At the ML-r2SCAN+rVV10 level, BiLaIn (P2/m, no. 10) shows an elastic constant C$_{66}$ of 30.2 GPa.

According to ML-r2SCAN+rVV10, Sb2OSeTe (C2/m) has an elastic constant C$_{66}$ of 18.9 GPa.

According to ML-r2SCAN meta-GGA, Ti$_4$Sc$_7$LaSi$_{12}$ (Cmme, no. 67) has an elastic constant C$_{66}$ of 85.1 GPa.

According to ML-r2SCAN meta-GGA, Mg$_2$VO$_7$Ta (Cm, no. 8) has an elastic constant C$_{66}$ of 40.5 GPa.